These calculated values have been blurred a little, so none is exact

[approximate HSE06] monoclinic HfO2 in P21/c, substitutional La on the Hf site and the Sn_Hf substitutional defect on neighbouring sites (remark: the host may rearrange around La_Hf–Sn_Hf(+1)): +1/0 level, VBM-referenced = -0.31 eV
[approximate HSE06] α-Al2O3, silicon atom occupying an aluminum site paired with a V_O vacancy (remark: Si_Al–v_O can rearrange into a lower defect; some electrons of Si_Al(-2) may be the host's own): binding energy for Si_Al(-2) + v_O(0) → Si_Al–v_O(-2) = 2.9 eV